Estimates for ideal, clean interfaces

Compound	Method	Remark	Work of separation [J/m²]
ZrSi2 (010)/MgSiN2 (010)	estimated r²SCAN+rVV10	this method failed a lab check: work of separation	2.9
P-4m2 InGaAs2(100) [zincblende (110)] on I-42d CuGaSe2(101)	estimated r²SCAN+rVV10	-	0.7
Cmcm YGe(001) on Fm-3m ScSb(100)	estimated r²SCAN+rVV10	-	1.1
Cr2AlC (0001)/BaTiF6 (01-12)	estimated r²SCAN+rVV10	this method failed a lab check: work of separation	1.2
PmPo (100)/Al (111)	estimated r²SCAN+rVV10	-	1.2
Mo2B (001)/BaO2 (001)	estimated r²SCAN+rVV10	this method failed a lab check: work of separation	5
Li (110)/Ti3InN (110)	estimated r²SCAN+rVV10	-	2.1
CaSe (100)/NaBr (100)	estimated r²SCAN+rVV10	-	0.7
NbPd3 (001)/Pd3Te2 (021)	estimated r²SCAN+rVV10	-	3.5
Ge2Sb2Te5 (0001)/t-HfO2 (100)	estimated r²SCAN+rVV10	-	0.5
Ag (100)/LaPt2 (100)	estimated r²SCAN+rVV10	-	2.5
CaWO4 (112)/rhombohedral CuAlO2 (01-12)	estimated r²SCAN+rVV10	-	0.8
Co (0001)/β-NaFeO2-structured LiGaO2 (010) interface	estimated r²SCAN+rVV10	this method failed a lab check: a work of adhesion's change between two substrates	1.7
InTe (111)/Bi2Ir2O7 (111)	estimated r²SCAN+rVV10	-	1.4
RhTe (10-10)/Ca (100)	estimated r²SCAN+rVV10	-	2.3
NiB (111)/CuAlS2 (110)	estimated r²SCAN+rVV10	this method failed a lab check: work of separation	1